Estimated by a model fitted to DFT

Calculations on a phosphorus dopant on a silicon site adjacent to lithium at an interstitial site in α-quartz silicon(IV) oxide with ML-HSE (remark: shallow levels aren't counted) yield a transition level above valence band (0/-2) of 7.59 eV.